{"compound": "GaAs/GaAs0.75Sb0.25 interface, pseudomorphic on InP(110)", "method": "ML-HSE06+SOC", "remark": "this method failed a lab check", "electron barrier from the first layer into the second [eV]": 0.1}
{"compound": "In0.375Ga0.625N/Mg0.375Cd0.625O interface, pseudomorphic on AlN(0001)", "method": "ML-HSE06+SOC", "remark": "this method failed a lab check", "electron barrier from the first layer into the second [eV]": 0.1}
{"compound": "In0.625Al0.375As0.5625P0.4375/In0.125Al0.875As0.125Sb0.875 on InAs(001)", "method": "ML-HSE06+SOC", "remark": "this method failed a lab check", "electron barrier from the first layer into the second [eV]": 0.7}
{"compound": "AlAs0.4375Sb0.5625/In0.25Ga0.75As0.625P0.375 interface, pseudomorphic on Ge(110)", "method": "ML-HSE06+SOC", "remark": "this method failed a lab check", "electron barrier from the first layer into the second [eV]": 0.2}